Compound; Symmetry; Theory; Formation energy [eV atom⁻¹]
Zr4O3C2; P-1; ML-r²SCAN; -2.33